Estimates, from a fitted model

Table. ML-estimated volume per atom [Å³].
EuTa3Pd2 (P6/mmm) = 19.13
Ce3Si1.8Ni6P0.2 = 16.26
Zn1.8Pd1.2Tl2Se2 = 22.3
MnH8C8O8F4 = 10.66
La3Se = 30.8
KLiZn2Fe6O12 = 11.73
Eu3AlZnO7 = 12.75
NaSnSbS3 = 25.0